# Learned estimates of DFT results for possibly hypothetical materials (not simulated directly)

monoclinic PbTmGa3O7 (P2_1) / ML-DD-r²SCANH with spin-orbit coupling (remark: 4f levels left out) / estimated bandgap energy: 5.4 eV
orthorhombic Ca5Fe7Si2Au4 (Amm2) / ML-hybrid DFT (HSE06) / estimated bandgap energy: 0.0 eV
monoclinic Hg2Sn3S8 (C2/m) / ML-HSE06+D3 / estimated bandgap energy: 1.6 eV
tetragonal VAgGe6 (P4/mmm) / ML-hybrid DFT (HSE06) / estimated bandgap energy: 0.0 eV
orthorhombic Tl3N2Cl9 (Pnma) / ML-DD-RSH-CAM with r²SCAN's spin-orbit coupling / estimated bandgap energy: 4.4 eV
monoclinic C18H19S (Pc) / ML-hybrid DFT (HSE06) / estimated bandgap energy: 3.2 eV
triclinic Na3MgHP2O8 (P-1) / ML-hybrid DFT (HSE06) / estimated bandgap energy: 7.0 eV
orthorhombic Ca24Mg7PtO32 (Fmmm) / ML-hybrid DFT (HSE06) / estimated bandgap energy: 3.0 eV
rhombohedral ordered ScTe0.5S0.5 (R3m) / ML-hybrid DFT (HSE06) / estimated bandgap energy: 0.0 eV
Cr2Co2SnGe (Pnma) / ML-G0W0 with spin-orbit coupling / estimated bandgap energy: 0.4 eV
Ca3In4N6 (P-3m1) / ML-hybrid DFT (HSE06) / estimated bandgap energy: 1.0 eV
cubic BaVAlPtO6 (F-43m) / ML-hybrid DFT (HSE06) / estimated bandgap energy: 1.6 eV
LaBi3Se6 (P21/m) / ML-hybrid DFT (HSE06) / estimated bandgap energy: 1.5 eV
monoclinic SrCuB2O5 (Cm) / ML-hybrid DFT (HSE06) / estimated bandgap energy: 4.1 eV
trigonal K7RaMn7Hg8C28O2 (P312) / ML-hybrid DFT (HSE06) / estimated bandgap energy: 0.2 eV
monoclinic BaCu8Ca2V6O26 (Pm) / ML-hybrid DFT (HSE06) / estimated bandgap energy: 3.3 eV
orthorhombic ordered CsMg0.5Cd0.5CrP3 (Cmcm) / ML-hybrid DFT (HSE06) / estimated bandgap energy: 0.0 eV
orthorhombic Rb2KInBi2 (Ibam) / ML-hybrid DFT (HSE06) / estimated bandgap energy: 0.6 eV
monoclinic indium tribromide (InBr3) (C2/m) / ML-hybrid DFT (HSE06) / estimated bandgap energy: 3.7 eV
tetragonal MgNaSb (I-4c2) / ML-hybrid DFT (HSE06) / estimated bandgap energy: 1.6 eV
orthorhombic Ca2Ni2O5 (Pbam) / ML-hybrid DFT (HSE06) / estimated bandgap energy: 0.0 eV
SnIn3O6 (C2/m) / ML-hybrid DFT (HSE06) / estimated bandgap energy: 0.0 eV
triclinic CaMn2V4Bi3HO19 (P-1) / ML-hybrid DFT (HSE06) / estimated bandgap energy: 2.7 eV
Y2TaO4Cl3 (Pmmn) / ML-hybrid DFT (HSE06) / estimated bandgap energy: 5.3 eV
orthorhombic LiZrAgGeO4 (Pmn2_1) / ML-hybrid DFT (HSE06) / estimated bandgap energy: 2.2 eV
orthorhombic SrY2Zn6Te2O6 (Pmma) / ML-hybrid DFT (HSE06) / estimated bandgap energy: 0.9 eV
tetragonal BaRa3Mn6O16 (I4/mmm) / ML-hybrid DFT (HSE06) / estimated bandgap energy: 2.7 eV
rhombohedral Zr3TlS (R3m) / ML-hybrid DFT (HSE06) / estimated bandgap energy: 0.0 eV
rhombohedral Sc3Mn2AgSb2Se8 (R3m) / ML-hybrid DFT (HSE06) / estimated bandgap energy: 1.0 eV
Cr7HN (Pnma) / ML-hybrid DFT (HSE06) / estimated bandgap energy: 0.0 eV
hexagonal Ba8CuP4Ir3 (P-62m) / ML-hybrid DFT (HSE06) / estimated bandgap energy: 0.0 eV
LaYPtO4 (Pbam) / ML-hybrid DFT (HSE06) / estimated bandgap energy: 2.5 eV